{"compound": "Cmcm ZrSi2(010) on Cm ScAl3N4(010) [wurtzite (11-20)]", "method": "ML-r2SCAN+rVV10 with HSE06 band edges", "remark": "this method failed a lab check", "n-SBH [eV]": 1.86}
{"compound": "Zn (0001) [P63/mmc]/LaOF (101) [P4/nmm] stack", "method": "ML-r2SCAN+rVV10 with HSE06 band edges", "remark": "this method failed a lab check", "n-SBH [eV]": 2.83}